A fitted model's guesses for real and hypothetical materials

formula, space group, functional, result
ordered Zr₀.₅Ti₀.₅Si, "P2₁/m, #11", ML-r2SCAN, mean linear CTE at room temperature 7.9 10⁻⁶/K
Nb₃Se₄, "P6₃/m, #176", ML-r2SCAN, mean linear CTE at room temperature 9.2 10⁻⁶/K
MnZrSi, "P-62m, #189", "ML-r²SCAN, quasi-harmonic to first order", direction-averaged linear expansion coefficient α_L(300 K) computed with the r2SCAN functional 9.0 10⁻⁶/K
Na2CO3, C2/m, "ML-r²SCAN, quasi-harmonic to first order", direction-averaged linear expansion coefficient α_L(300 K) computed with the r2SCAN functional 25.3 10⁻⁶/K